Surrogate-model predictions

According to estimated r²SCAN+rVV10, tetragonal Sr2Nb5O9(001)/trigonal ThCu2P2(0001) (remark: this method failed a lab check: work of separation) has a work per unit area to separate the interface into two free surfaces of 1.27 J m-2.
At the estimated r²SCAN+rVV10 level, cubic TmAu(110)/monoclinic magnesium tungstate (110) (remark: this method failed a lab check: work of separation) shows a work per unit area to separate the interface into two free surfaces of 1.94 J m-2.
At the estimated r²SCAN+rVV10 level, tetragonal NbPd3(101)/trigonal SrMg2N2(10-11) (remark: this method failed a lab check: work of separation) shows a work per unit area to separate the interface into two free surfaces of 2.89 J m-2.
At the estimated r²SCAN+rVV10 level, delafossite PtCoO2(0001)/tetragonal copper aluminum diselenide (103) (remark: this method failed a lab check: work of separation) shows a work per unit area to separate the interface into two free surfaces of 3.43 J m-2.
According to estimated r²SCAN+rVV10, rhombohedral cadmium cyanamide (01-12)/orthorhombic AlO2H(100) has a work per unit area to separate the interface into two free surfaces of 0.48 J m-2.
According to estimated r²SCAN+rVV10, I4/mmm BaO2(110) on R-3m Sr3P2O8(01-15) has a work per unit area to separate the interface into two free surfaces of 0.8 J m-2.
According to estimated r²SCAN+rVV10, cubic Nb3Al2C(100)/fcc platinum(100) has a work per unit area to separate the interface into two free surfaces of 5.56 J m-2.
According to estimated r²SCAN+rVV10, fcc silver(110)/cubic calcium(100) has a work per unit area to separate the interface into two free surfaces of 1.76 J m-2.
At the estimated r²SCAN+rVV10 level, P42/n Hf3Ge(110) on Pnma LaGaO3(100) (remark: this method failed a lab check: work of separation) shows a work per unit area to separate the interface into two free surfaces of 3.07 J m-2.
At the estimated r²SCAN+rVV10 level, hexagonal BaAg5(10-10)/orthorhombic platinum silicide (011) shows a work per unit area to separate the interface into two free surfaces of 2.17 J m-2.
At the estimated r²SCAN+rVV10 level, tetragonal Zr9S2(001)/orthorhombic V3B4(001) shows a work per unit area to separate the interface into two free surfaces of 4.51 J m-2.
According to estimated r²SCAN+rVV10, Fm-3m Pb(110) on I-42m Cu2CdSiTe4(110) (remark: this method failed a lab check: work of separation) has a work per unit area to separate the interface into two free surfaces of 0.7 J m-2.
At the estimated r²SCAN+rVV10 level, hexagonal scandium diboride (0001)/trigonal actinium oxide (0001) (remark: this method failed a lab check: work of separation) shows a work per unit area to separate the interface into two free surfaces of 2.07 J m-2.
According to estimated r²SCAN+rVV10, hexagonal neodymium(0001)/tetragonal pentamolybdenum trisilicide (110) has a work per unit area to separate the interface into two free surfaces of 3.2 J m-2.
At the estimated r²SCAN+rVV10 level, P63/mmc Nb2GaC(0001) on Pm-3m ThTe(110) shows a work per unit area to separate the interface into two free surfaces of 2.89 J m-2.
According to estimated r²SCAN+rVV10, trigonal IrGe4(10-11)/rhombohedral HgIn(11-20) has a work per unit area to separate the interface into two free surfaces of 1.35 J m-2.
At the estimated r²SCAN+rVV10 level, cubic SiGe(110)/monoclinic magnesium metavanadate (001) shows a work per unit area to separate the interface into two free surfaces of 0.87 J m-2.
According to estimated r²SCAN+rVV10, monoclinic Sr2Ru3O10(10-1)/L10 NbIr(110) has a work per unit area to separate the interface into two free surfaces of 4.65 J m-2.
At the estimated r²SCAN+rVV10 level, tetragonal NbPd3(101)/trigonal CaO2H2(0001) (remark: this method failed a lab check: work of separation) shows a work per unit area to separate the interface into two free surfaces of 1.22 J m-2.
At the estimated r²SCAN+rVV10 level, cubic SiGe(110)/α-SrTa2O6(100) shows a work per unit area to separate the interface into two free surfaces of 1.43 J m-2.
At the estimated r²SCAN+rVV10 level, Pbam Y4C5(010) on P63/mmc Co(0001) shows a work per unit area to separate the interface into two free surfaces of 3.21 J m-2.
At the estimated r²SCAN+rVV10 level, hexagonal magnesium telluride (10-10)/orthorhombic barium disilicate (100) shows a work per unit area to separate the interface into two free surfaces of 0.78 J m-2.
At the estimated r²SCAN+rVV10 level, hexagonal nickel antimonide (0001)/orthorhombic Pd3Te2(110) shows a work per unit area to separate the interface into two free surfaces of 2.62 J m-2.
According to estimated r²SCAN+rVV10, hexagonal vanadium phosphide (10-10)/cubic Mo3Ga(100) has a work per unit area to separate the interface into two free surfaces of 3.8 J m-2.
At the estimated r²SCAN+rVV10 level, orthorhombic LaRh(001)/cubic ruthenium aluminide (111) shows a work per unit area to separate the interface into two free surfaces of 3.69 J m-2.
According to estimated r²SCAN+rVV10, cubic LaRh2(111)/WC-type molybdenum phosphide (0001) has a work per unit area to separate the interface into two free surfaces of 3.57 J m-2.
According to estimated r²SCAN+rVV10, bcc sodium(100)/tetragonal barium titanate (100) (remark: this method failed a lab check: work of separation) has a work per unit area to separate the interface into two free surfaces of 1.51 J m-2.
At the estimated r²SCAN+rVV10 level, Cmcm LaRh(010) on I4/mmm Pt2Si(100) shows a work per unit area to separate the interface into two free surfaces of 2.65 J m-2.
At the estimated r²SCAN+rVV10 level, tetragonal Ti5Se4(100)/half-Heusler HoAuSn(110) (remark: this method failed a lab check: work of separation) shows a work per unit area to separate the interface into two free surfaces of 1.41 J m-2.
At the estimated r²SCAN+rVV10 level, Li(110) on Mo2B(101) (CuAl2 structure) (remark: this method has passed no lab check, and failed one on pairs that react) shows a reversible work per unit area to separate the interface into two free surfaces of 2.29 J m-2.
According to estimated r²SCAN+rVV10, P42/nmc ZrO2(100) on Pmc21 AlGaN2(100) [wurtzite (11-20)] has a work per unit area to separate the interface into two free surfaces of 2.11 J m-2.
According to estimated r²SCAN+rVV10, rock-salt terbium arsenide (100)/cubic thorium mononitride (100) has a work per unit area to separate the interface into two free surfaces of 1.45 J m-2.